Estimates, from a fitted model

# ML-estimated band gap [eV]; ML-estimated shear modulus μ [GPa]; ML-estimated modulus of elasticity [GPa]
BaV2TiO8 2.48 35.4 91
In0.3Ga0.5As0.7P0.5 1.06 35.0 88
Cu2Zr2P2S11 1.94 21.2 54
ZrVBrO4 2.38 30.1 77
KMoPO6 3.17 26.4 67
Cu2Zn0.78Cd0.22SnS4 1.47 28.2 75
ZrKAsO5 4.75 39.3 100
Be0.85Zn0.15SeO4H2 5.31 21.5 54
MnSr3Br10 3.42 9.6 24.7
NdGa0.02Sc0.98O3 5.62 88 222
Co2MgP2O8 4.06 47.8 121
NiMgP2O7 4.95 63 156
K2Pd3S4 1.61 10.2 26.6
CeOSb0.96Te0.04Se2 0.61 26.1 66
Ca2.94Sr0.06AsCl3 3.13 25.3 62
Ga0.13Sb1.87O0.3 0.47 20.9 54
Sr2CaB2O6 6.55 43.9 108
SmGa3Se6 2.07 22.4 59
Al1.9Cu0.1O2.85 5.17 113 299
Ba3GaS4F 3.61 26.2 65
In6S6.65O0.35 1.14 21.1 52
KRb2Br2I 5.96 6.2 15.8
RbYbTe2O6 3.10 23.4 59
Ca2As2S5 2.24 19.4 48.5